# Estimates from a network trained on simulations (not simulated directly)

Compound  Functional  Remark  Estimated Tauc optical gap [eV]
glassy SiZrHfOx (Si:Zr:Hf = 45:37:18)  ML-r2SCAN with HSE06's shift  a learned potential made the glass; this method failed a lab check  5.59
glassy zirconium hafnium oxynitride (Zr0.54Hf0.46O0.8N0.8)  ML-r2SCAN with HSE06's shift  a learned potential made the glass; this method failed a lab check  3.05
glassy Si0.61Na0.39O1.42  ML-r2SCAN with HSE06's shift  a learned potential made the glass; this method failed a lab check  5.68
amorphous Bi30S49Te21  ML-r2SCAN with HSE06's shift  a learned potential made the glass; this method failed a lab check  1.24
amorphous Sn89Mg11 oxynitride with 55% N  ML-r2SCAN with HSE06's shift  a learned potential made the glass; this method failed a lab check  1.72
glassy Zr0.4Al0.36Hf0.24O1.82  ML-r2SCAN with HSE06's shift  a learned potential made the glass; this method failed a lab check  5.35
amorphous Ni44Hf31Bi25 oxide  ML-r2SCAN with HSE06's shift  a learned potential made the glass; this method failed a lab check  3.70
glassy Se0.73In0.27  ML-r2SCAN with HSE06's shift  a learned potential made the glass; this method failed a lab check  1.30